Surrogate-model predictions

[ML-HSE06] α-quartz SiO2, nearest-neighbour pair of the Sr-on-Si substitution and an interstitial F atom: reaction energy gain for Sr_Si(-2) + F_i(-1) → Sr_Si–F_i(-3) = -0.62 eV
[surrogate HSE06] MgO (Fm-3m), H_i-H_i pair: fixed-charge binding energy (q = 0) = 2.08 eV
[ML-HSE06] zinc-blende InP, Be on In's site next to interstitial Fe: binding energy (attraction positive) for Be_In(-1) + Fe_i(+1) → Be_In–Fe_i(0) = 0.67 eV
[ML-HSE06] zinc-blende GaAs, missing As atom paired with an extra, interstitial Li atom: binding energy evaluated at mid-gap = 0.56 eV
[ML-estimated HSE06] wurtzite ZnO, C on Zn's site next to interstitial H: binding energy (positive if they attract) (Fermi level at mid-gap) = 0.22 eV
[ML-HSE06] beta-Si3N4 (P63/m), extra, interstitial N atom next to an O atom at an interstitial site: fixed-charge binding energy (q = -5) = -1.48 eV
[ML-estimated HSE06] wurtzite BeO (P63mc), nearest-neighbour pair of the Ga-on-Be substitution and Re substituting for Be: binding energy (positive if they attract) (between neutral defects) = 1.98 eV
[ML-estimated HSE06] wurtzite GaN, Y_Ga-Y_Ga pair: binding energy, neutral complex from neutral partners = -0.11 eV
[ML-HSE06] fluorite CaF2, Te on F's site next to Zr on Ca's site: binding energy for all-neutral constituents = 4.83 eV
[ML-HSE06] zircon, ZrSiO4, F_O-Ta_Zr pair: binding energy (positive if they attract) (F_O(-1) + Ta_Zr(-1) → F_O–Ta_Zr(-2)) = 0.43 eV
[ML-estimated HSE06] sphalerite (ZnS), In_Zn substitutional defect paired with Na occupying one Zn site at nearest-neighbour distance: pair binding energy at total charge 0 = 0.46 eV
[surrogate HSE06] beta-Ga2O3, single P atom replacing Ga and Ge substituting for Ga on neighbouring sites: binding energy when E_F lies at the host's own trapped hole's level = -0.62 eV
[estimated HSE06] α-Al2O3 (R-3c), tellurium replacing an oxygen atom beside silver on the aluminum site: complex binding energy for total charge +1 = 2.74 eV
[surrogate HSE06] 4H-SiC (P63mc), Pt_Si-Ti_C pair: complex binding energy with E_F at the conduction band's bottom = 1.11 eV
[estimated HSE06] zinc-blende CdTe (F-43m), complex of Br in place of one Te atom and Na substituting for Cd: binding energy (Fermi level at the valence band's top) = 0.74 eV
[estimated HSE06] cubic ZnSe, nearest-neighbor pair of a K_i interstitial and a Br_Se substitution: stabilization energy of the pair in Br_Se(+1) + K_i(+1) → Br_Se–K_i(+2) = -0.34 eV
[ML-predicted HSE06] litharge-type SnO, In at a site normally held by Sn directly beside a single Mg atom replacing Sn: energy released by the reaction In_Sn(-1) + Mg_Sn(0) → In_Sn–Mg_Sn(-1) = 0.08 eV
[ML-estimated HSE06] monoclinic HfO2, Ca on Hf's site next to Li on Hf's site: stabilization energy of the pair in Ca_Hf(-2) + Li_Hf(0) → Ca_Hf–Li_Hf(-2) = 1.07 eV
[estimated HSE06] InGaZnO4 (P2/m), first-neighbour pair formed by Mg at a site normally held by Ga and one Y atom in place of a host In atom, an ordered alloy: binding energy, neutral complex from neutral partners = 0.07 eV
[estimated HSE06] germanium, nearest-neighbor pair of substitutional Te on the Ge sublattice and Te at a Ge site: binding energy (positive if they attract) (Te_Ge(+2) + Te_Ge(+2) + 2 e⁻ → Te_Ge–Te_Ge(+2)) = -0.13 eV
[ML-estimated HSE06] SiGe, ordered as zinc blende (the real alloy is random), nearest-neighbour configuration of Sc on the Ge sublattice and a vacancy left by a missing Si atom: binding energy associated with Sc_Ge(-1) + v_Si(0) → Sc_Ge–v_Si(-1) = 1.21 eV
[ML-estimated HSE06] cubic Sc2O3 (Ia-3), Te_O-Te_O complex: binding energy for E_F pinned at the conduction band's bottom = 0.82 eV
[surrogate HSE06] monoclinic ZrO2 (P21/c), Sc on Zr's site next to a vacancy of Zr: binding energy (positive if they attract) (Sc_Zr(-1) + v_Zr(-1) → Sc_Zr–v_Zr(-2)) = 0.04 eV
[ML-estimated HSE06] c-In2O3, As_O substitution next to interstitial K: binding energy of the neutral pair = 1.21 eV
[estimated HSE06] h-BN (P63/mmc), magnesium in place of one boron atom next to a vacancy on the boron site: binding energy (positive if they attract) (Mg_B(0) + v_B(-1) → Mg_B–v_B(-1)) = 3.23 eV
[ML-predicted HSE06] hexagonal GeO2, complex of an arsenic atom occupying a germanium site and potassium at a germanium site: fixed-charge binding energy (q = +3) = -0.08 eV
[surrogate HSE06] w-AlN, Mn-on-Al substitution adjacent to the Ga-on-Al substitution: binding energy with pair and constituents neutral = 0.01 eV
[estimated HSE06] tetragonal SrTiO3, nearest-neighbor pair of Na replacing a Sr atom and an As_Sr substitution: charge-conserving binding energy for As_Sr(+1) + Na_Sr(-1) → As_Sr–Na_Sr(0) = 0.04 eV
[ML-HSE06] C (Fd-3m), nearest-neighbour configuration of Ge at a site normally held by C and N at an interstitial site: defect-pair binding energy for Ge_C(0) + N_i(+1) → Ge_C–N_i(+1) = 0.53 eV
[estimated HSE06] tetragonal rutile SnO2, complex of an extra, interstitial chlorine atom and a manganese atom at an interstitial site: association energy for Cl_i(+1) + Mn_i(0) + e⁻ → Cl_i–Mn_i(0) = 0.67 eV
[surrogate HSE06] c-Si, sulfur replacing a silicon atom beside palladium at a silicon site: binding energy of the complex formed via Pd_Si(0) + S_Si(+1) → Pd_Si–S_Si(+1) = 1.54 eV
[ML-HSE06] bulk 2H-WSe2, B_W-Hf_W complex: binding energy for all-neutral constituents = 0.73 eV